Properties predicted by machine learning for materials that may not exist

We ran ML-r²SCAN+rVV10 and r²SCAN on Mg4Te3Se (Pmm2) and found that its hole Frohlich coupling is 1.2.
When C8H16Ra2O14 (P-1, no. 2) is calculated with ML-DFT-HSE06, the estimated band gap with spin-orbit coupling is 6.4 eV.
When Mg2CsRbH6 (P4/mmm, no. 123) is calculated with ML-r²SCAN+SOC, the conduction spin splitting is 0 meV.
We ran ML-DFT-r2SCAN on Ga3RuNb2 (P6_3/mmc, no. 194) and found that its highest plasma frequency is 3.4 eV.
We ran ML-DFT-r2SCAN on Zr3Mn2Sc2 (P4/n, no. 85) and found that its longitudinal sound speed is 4.8 km/s.
When SnCo5Sc2Si2 (P4/mbm, no. 127) is calculated with ML-DFT-r2SCAN, the spin polarisation at Fermi level is 55 %.
When Ba on O's site in Ba4Nb2O9 (P321) (in the growth that favours it most) is calculated with ML-r²SCAN with HSE06 band edges (remark: further charges may be stable), the formation energy with Fermi level at valence band top (charge -1) is 8.2 eV.
When KTiTe2 (I4/mcm) is calculated with ML-r²SCAN+rVV10, the density is 4.4 g/cm³.